Machine-learning estimates, not calculations

* Pd4S(110)/Cr3C2(001) stack: ML-predicted r²SCAN+rVV10 work of separation 4.32 J/m²
* K(110)/PdCu3(100) stack: ML-predicted r²SCAN+rVV10 work of separation 1.22 J/m²
* Si(100)/Cu2HgSiTe4(001) stack: ML-predicted r²SCAN+rVV10 work of separation 1.16 J/m²
* Fe3Al2Si4(010)/NiMnSb(110) stack: ML-predicted r²SCAN+rVV10 work of separation 2.59 J/m²
* TiSe(10-10)/SrNb4O6(001) stack: ML-predicted r²SCAN+rVV10 work of separation 0.81 J/m²
* I4/m Nb5Se4(110) on C2/m Ga2O3(100): ML-predicted r²SCAN+rVV10 (remark: this method failed a lab check: work of separation) work of separation 0.51 J/m²
* WTe2(001)/HfTe5(010) stack: ML-predicted r²SCAN+rVV10 work of separation 0.22 J/m²
* Fm-3m PrH2(111) on Pm-3m MgAg(110): ML-predicted r²SCAN+rVV10 work of separation 1.25 J/m²
* NiS(11-20)/BaMoO3(110) stack: ML-predicted r²SCAN+rVV10 work of separation 1.41 J/m²
* LaRh(010)/TiIr3(110) stack: ML-predicted r²SCAN+rVV10 work of separation 3.59 J/m²
* MgAl2O4(100)/CoAl2O4(100) stack: ML-predicted r²SCAN+rVV10 work of separation 6.08 J/m²
* ZrSiS(001)/Hf2N2S(01-11) stack: ML-predicted r²SCAN+rVV10 (remark: this method failed a lab check: work of separation) work of separation 1.01 J/m²